Machine-learning estimates for possibly hypothetical materials (not simulated directly).

ML-r²SCAN with HSE06 band edges run on ZrCr2/Si (110) Schottky junction (remark: this method failed a lab check) finished: φBn = 0.4 eV